Surrogate-model predictions

C-terminated Ti3AlC(001)–CuZn(110) interface | estimated r²SCAN+rVV10 (remark: this method has passed no lab check, and failed one on pairs that react) | separation work 2.6 J/m²
L12 ScRh3(100) on top of hexagonal Co(10-10) | estimated r²SCAN+rVV10 | ideal work of separation (W_sep) 4 J/m²
rhombohedral Bi(0001) on top of C15 HfMo2(100) | estimated r²SCAN+rVV10 | ideal work of separation (W_sep) 2.3 J/m²
hexagonal La(0001) on top of cubic ScAuSn(100) | estimated r²SCAN+rVV10 (remark: this method failed a lab check: work of separation) | ideal work of separation (W_sep) 2.3 J/m²
CuZn(110) on N-ended Ta2N(−12−11) (ε-Fe2N structure) | estimated r²SCAN+rVV10 (remark: this method has passed no lab check, and failed one on pairs that react) | separation work 2.6 J/m²
rhombohedral ScAlCO(01-12) on top of tetragonal BaS3(001) | estimated r²SCAN+rVV10 | ideal work of separation (W_sep) 1.3 J/m²
η′-Cu6Sn5(001) on top of hexagonal CdSe(10-10) | estimated r²SCAN+rVV10 (remark: this method failed a lab check: work of separation) | ideal work of separation (W_sep) 0.8 J/m²
tetragonal TiAl(101) on top of tetragonal AgGaS2(110) | estimated r²SCAN+rVV10 (remark: this method failed a lab check: work of separation) | ideal work of separation (W_sep) 2.1 J/m²
trigonal HfS2(0001) on top of orthorhombic PtO2(110) | estimated r²SCAN+rVV10 | ideal work of separation (W_sep) 0.4 J/m²
hexagonal Ru(0001) on top of cubic FeCo(110) | estimated r²SCAN+rVV10 | ideal work of separation (W_sep) 5.3 J/m²
P63/mmc La(0001) on Fm-3m Li2O(111) | estimated r²SCAN+rVV10 (remark: this method failed a lab check: work of separation) | ideal work of separation (W_sep) 0.5 J/m²
bcc K(100) on top of cubic GaAs(110) | estimated r²SCAN+rVV10 (remark: this method failed a lab check: work of separation) | ideal work of separation (W_sep) 0.8 J/m²
rhombohedral RbTbSe2(10-14) on top of zinc-blende ZnTe(110) | estimated r²SCAN+rVV10 | ideal work of separation (W_sep) 0.4 J/m²
tetragonal InBi(102) on top of orthorhombic Pd3B(010) | estimated r²SCAN+rVV10 | ideal work of separation (W_sep) 2.1 J/m²
tetragonal FePt(101) on top of hexagonal ScB2(0001) | estimated r²SCAN+rVV10 | ideal work of separation (W_sep) 4.5 J/m²
Zn(0001) on BiOCl(001) (matlockite structure) | estimated r²SCAN+rVV10 (remark: this method failed a lab check: a work of adhesion's change between two substrates) | separation work 0.3 J/m²
orthorhombic Sb2S3(100) on top of monoclinic PbTi3O7(100) | estimated r²SCAN+rVV10 | ideal work of separation (W_sep) 0.6 J/m²
γ-Bi2MoO6(120) on top of cubic AlAs(110) | estimated r²SCAN+rVV10 | ideal work of separation (W_sep) 1.1 J/m²
LaB6(111)–Fe(110) interface | estimated r²SCAN+rVV10 (remark: this method has passed no lab check, and failed one on pairs that react) | separation work 3 J/m²
P-3m1 CaZn2As2(0001) on Cmm2 V2MoO8(010) | estimated r²SCAN+rVV10 | ideal work of separation (W_sep) 1.1 J/m²
trigonal TiSe2(0001) on top of tetragonal Cu2ZnGeSe4(101) | estimated r²SCAN+rVV10 (remark: this method failed a lab check: work of separation) | ideal work of separation (W_sep) 0.3 J/m²
orthorhombic Li2PdO2(011) on top of tetragonal RbN3(101) | estimated r²SCAN+rVV10 | ideal work of separation (W_sep) 0.4 J/m²
Ir(111) on C(110) (diamond structure) | estimated r²SCAN+rVV10 (remark: this method failed its lab check) | separation work 4.7 J/m²
trigonal Sc2C(0001) on top of monoclinic TaTe2(20-1) | estimated r²SCAN+rVV10 | ideal work of separation (W_sep) 2 J/m²